At the ML-r²SCAN level, Mg5Mn2Al6Si3N16 (space group P4bm) shows an electronic permittivity by r2SCAN of 5.60.

At the ML-r²SCAN level, Tl3Ba2PaS6 (space group C2/m) shows an electronic permittivity by r2SCAN of 5.93.

According to ML-PBEsol+U, Zn12Sb3Se2S4I3 (space group P-1) has an electronic permittivity of 7.19.

According to ML-HSE, Ca2HfSnO6 (space group R3) has an electronic permittivity of 3.69.

According to ML-r²SCAN, Y4AlSiO8N (space group P2_1/c) has an electronic permittivity of 3.82.

At the ML-r2SCANh level, HfGeO4 (hafnium germanate) (space group P2_12_12) shows an electronic permittivity of 4.11.

According to ML-r²SCAN, AgSr2TcO6 (space group I4/m) has an electronic permittivity by r2SCAN of 9.0.

According to ML-r²SCAN, Ba4Sr6LuHO12 (space group P-1) has an electronic permittivity by r2SCAN of 3.65.